Estimates for ideal, clean interfaces

Crystal & Functional & Remark & Result \\
\hline
P63/mmc Sc2O2S(0001) on R-3m NaInSe2(01-12) & surrogate r2SCAN+rVV10 & - & work of separation per unit area 0.2 J/m2 \\
rock salt-structured KBr(001) with a Sb(0001) overlayer & surrogate r2SCAN+rVV10 & this method failed a lab check: a work of adhesion's change between two substrates & interface separation energy 0.2 J/m2 \\
orthorhombic Y$_3$Ge$_5$(001) on a tetragonal BaTiO$_3$(100) substrate & surrogate r2SCAN+rVV10 & this method failed a lab check: work of separation & work of separation per unit area 1.3 J/m2 \\
TaN-terminated ε-Fe2N-structured Ta$_2$N(10$\bar{1}$1) with a Co(0001) overlayer & surrogate r2SCAN+rVV10 & this method has passed no lab check, and failed one on pairs that react & interface separation energy 3.2 J/m2 \\
YB-terminated aluminium diboride-structured YB$_2$(11$\bar{2}$1) with a Rh(001) overlayer & surrogate r2SCAN+rVV10 & this method has passed no lab check, and failed one on pairs that react & interface separation energy 4.9 J/m2 \\
Pm-3m Sr3SnO(110) on P2/c ScNbO4(010) & surrogate r2SCAN+rVV10 & this method failed a lab check: work of separation & work of separation per unit area 1 J/m2 \\
monoclinic Te$_2$O$_5$(10$\bar{1}$) on a tetragonal Ba$_2$ZnN$_2$(101) substrate & surrogate r2SCAN+rVV10 & - & work of separation per unit area 0.8 J/m2 \\
fcc Au(111) on an orthorhombic SiSe$_2$(010) substrate & surrogate r2SCAN+rVV10 & this method failed a lab check: work of separation & work of separation per unit area 0.4 J/m2 \\
orthorhombic PtSi(101) on an orthorhombic Sr$_2$Sn(001) substrate & surrogate r2SCAN+rVV10 & this method failed a lab check: work of separation & work of separation per unit area 1.9 J/m2 \\
P63/mmc Mg(10-11) on I-42d MgSiAs2(101) & surrogate r2SCAN+rVV10 & this method failed a lab check: work of separation & work of separation per unit area 1 J/m2 \\
Sr-terminated orthorhombic perovskite-structured SrHfO$_3$(010) with a K(110) overlayer & surrogate r2SCAN+rVV10 & this method failed a lab check: a work of adhesion's change between two substrates & interface separation energy 0.4 J/m2 \\
fcc Cu(111) on a rhombohedral TlBiTe$_2$(0001) substrate & surrogate r2SCAN+rVV10 & this method failed a lab check: work of separation & work of separation per unit area 0.8 J/m2 \\
hexagonal Be(0001) on a hexagonal Tm(0001) substrate & surrogate r2SCAN+rVV10 & - & work of separation per unit area 3.2 J/m2 \\
hexagonal AuSn(10$\bar{1}$1) on a tetragonal YSi$_2$(103) substrate & surrogate r2SCAN+rVV10 & - & work of separation per unit area 1.5 J/m2 \\
fcc Ag(100) on a hcp Lu(0001) substrate & surrogate r2SCAN+rVV10 & - & work of separation per unit area 2.9 J/m2 \\
fcc Cu(111) on an orthorhombic Rb$_2$PtS$_2$(001) substrate & surrogate r2SCAN+rVV10 & this method failed a lab check: work of separation & work of separation per unit area 0.6 J/m2 \\